# Neural-network predictions for real and hypothetical materials (not calculations)

ZrLaTaOx glass (Zr:La:Ta = 64:29:7) by ML-r2SCAN+rVV10 (remark: a learned potential made the glass) => mass per unit volume 5.95 g/cm³
Al0.5625Ga0.4375P0.6875Sb0.3125/MgS on InP(001) by ML-HSE06 + SOC (remark: this method failed a lab check) => conduction band discontinuity ΔE_c (positive if higher in the second layer) 0.45 eV